Rough figures, taken from calculations and perturbed at random.

Method: approximate PBE0; property: association energy for (Nb_Hf-N_i)′′′′ formed from Nb_Hf′ + N_i′′′ (positive means attraction); structure: the Nb_Hf–N_i complex in baddeleyite-type hafnium oxide (remark: Nb_Hf–N_i can rearrange into a lower defect; N_i(-3) can rearrange into a lower defect; the host may rearrange around N_i(-3); N_i can rearrange into a lower defect); value: about 0.23 eV.
The approximate PBE0 association energy for (La_Hf-La_Zr)^{×} formed from La_Hf^{×} + La_Zr^{×} (positive means attraction) for the La_Hf–La_Zr complex in monoclinic HZO (Pc, ordered alloy) is 0.49 eV.
The approximate HSE06+SOC prediction for the barrier height for electrons going from Hg0.4375Cd0.5625S to Hg0.625Cd0.375S of Hg0.4375Cd0.5625S/Hg0.625Cd0.375S on InP(001) is about -0.12 eV.
Approximate HSE E_seg (from bulk Si) for an interfacial Sb_Ge or Sb_Si defect in the Si0.5Ge0.5/Si(001) heterostructure (incorporated dose: 1.69x10^14 at/cm2) (remark: the alloy is an ordered stand-in): about -0.03 eV.
System: P for Ge in the film (site 20, with 7 Ti and 1 Si as neighbours) at a contact of amorphous Ti0.50(Si,Ge)0.50 on Si0.5Ge0.5, wide sample 3; functional: approximate HSE06+SOC; ΔE_seg (bulk reference): about -1.1 eV.
